Approximate values from a learned model for known or invented materials.

Calculations on a (20-21)-oriented PdY2P3 surface (space group P6/mmm) with ML-r2SCAN yield a γ_surf of 1.0 J/m2.
Calculations on SnNa2SiS4 (space group Pmn21) with ML-r2SCAN yield a κL (avg., isotopically pure, 300 K, r2SCAN-BTE) of 1.0 W m⁻¹ K⁻¹.
Calculations on amorphous Pr0.9Lu0.1O1.5 on GaN with ML-r2SCAN with hybrid band edges (remark: a learned potential made the glass; this method failed a lab check; 4f levels left out) yield an electron injection barrier of 1.4 eV.
Calculations on TlNaCs2Cl4 (space group P2/m) with ML-r2SCAN+rVV10 yield a CBM effective mass of 0.7 m_e.
With ML-r2SCAN, we obtain for Ni2Ga3 on Si(111) an interfacial energy per unit area (γ_int) of 0.8 J/m2.
With ML-r2SCAN+rVV10 with HSE06 band edges, we obtain for RbHoS2(11-20) grown on CuGaS2(101) (remark: 4f levels left out) a band offset VBM(RbHoS2) − VBM(CuGaS2) of -0.8 eV.
With ML-r2SCAN+D3, we obtain for Se-Sb-Ga glass (26 at.% Sb and 15 at.% Ga, balance Se) (remark: a learned potential made the glass) an energy of formation per atom of -0.3 eV/atom.
With ML-r2SCAN+rVV10 with HSE06 band edges, we obtain for monolayer SnS on Ta(111) (remark: this method failed a lab check) a φBn of 0.9 eV.
Calculations on Na4CoIr3S8 (space group R-3m) with ML-G0W0 with spin-orbit coupling yield a predicted electronic band gap of 1.6 eV.
Calculations on Y6CaSi2S14 (space group P3) (temperature: 300) with ML-r2SCAN yield a κL (avg., isotopically pure, 300 K, r2SCAN-BTE) of 1.6 W m⁻¹ K⁻¹.
With ML-r2SCAN, we obtain for Mg3O7Te2 (space group C2/c) a B0 of 59 GPa.
Calculations on a (110)-oriented PtGa4Fe surface (space group I4/mcm) with an ML model of the study of adsorption in HSE06 (starting from r2SCAN's structures) yield an adsorption energy E_ads of Cl at the HSE06 level of -1.1 eV.
Calculations on S on Al's site in Al3TeS2 (space group Cm) (in the growth that favours it most) with ML-r2SCAN+rVV10 with HSE06 band edges (remark: further charges may be stable) yield a formation energy ΔEf with the Fermi level at the center of the bandgap of 3.1 eV.
With an ML model of a dielectric-dependent hybrid+SOC, we obtain for the Ba0.5Ca0.5HfO3/KTa0.5Nb0.5O3 interface, coherently strained to (001)-oriented BiScO3 (remark: this method failed a lab check) a band offset CBM(KTa0.5Nb0.5O3) − CBM(Ba0.5Ca0.5HfO3) of -2.4 eV.
Calculations on V5Si3(110) deposited on TaNi2(001) with ML-r2SCAN+rVV10 (remark: this method failed a lab check) yield a W_sep of 5.1 J/m2.
With ML-r2SCAN+rVV10 with HSE06 band edges, we obtain for Re incorporated on the W sublattice (ReW) in WBi6O12 (space group R-3) (at the allowed chemical potentials that minimize its formation energy) (remark: further charges may be stable) a formation energy ΔEf with the Fermi level at the center of the bandgap of 0.0 eV.
With ML-r2SCAN+rVV10, we obtain for cubic NbN(100) deposited on TlCl(110), lattice match 2 (remark: this method failed a lab check) a W_sep of 0.8 J/m2.
Calculations on the (001) surface of AgTbGeS4 (space group P21) with ML-r2SCAN (remark: 4f levels left out) yield a VBM depth below vacuum of 6.0 eV.
Calculations on Sn-Se-Te-Sb glass (25 at.% Se, 24 at.% Te and 11 at.% Sb, balance Sn) with ML-r2SCAN (remark: a learned potential made the glass) yield a static dielectric constant of 40.
With ML-r2SCAN, we obtain for amorphous Eu51Si39Y10 oxynitride with 28% N (remark: a learned potential made the glass) an energy of formation per atom of -2.6 eV/atom.
With ML-r2SCAN, we obtain for the PtGe2/4H-SiC(000-1) contact an interfacial energy per unit area (γ_int) of 1.3 J/m2.
Calculations on MgF2(100) grown on Sr2Ta2O7(010) with ML-r2SCAN+rVV10 with HSE06 band edges yield a band offset VBM(MgF2) − VBM(Sr2Ta2O7) of -2.9 eV.
With an ML model of the study of adsorption in HSE06+D4 (starting from r2SCAN's structures), we obtain for a (010)-oriented In3HfSc2 surface (space group Cmmm) a HSE06-D4 adsorption energy of CO of -1.8 eV.
With ML-HSE06+SOC, we obtain for GaAs0.5P0.5/ZnS0.8125Te0.1875 on GaAs(001) (remark: this method failed a lab check) a band offset VBM(GaAs0.5P0.5) − VBM(ZnS0.8125Te0.1875) of 0.6 eV.
Calculations on HPaO3 (space group P21/c) with ML-r2SCAN+rVV10 yield a CBM effective mass of 13 m_e.
With ML-r2SCAN+rVV10, we obtain for CuZn7Y7Se18 (space group Amm2) a predicted electronic band gap of 1.4 eV.
With ML-r2SCAN, we obtain for osmium(IV) fluoride (OsF4) (space group P42/m) a high-frequency relative permittivity of 3.4.
With ML-r2SCAN, we obtain for Ti3Ga4O12 (space group C2/m) a total (electronic + ionic) dielectric constant of 43.
With ML-RPBE, we obtain for a (001)-oriented Cu3Pt12Co surface (space group P4/mmm) a DFT (RPBE) adsorption energy for S* of -1.5 eV.
With ML-r2SCAN+rVV10, we obtain for SnMg3Tm2Sr2S10 (space group P1) a hole effective mass of 1.6 m_e.
Calculations on the Hf3Si2/ZnO(0001) contact with ML-r2SCAN with HSE06 band edges (remark: this method failed a lab check) yield a φBn of -0.7 eV.
Calculations on the (101) surface of Al2SnTe (space group I-42d) (from the bulk band edges) with ML-HSE06 yield a VBM depth below vacuum of 4.9 eV.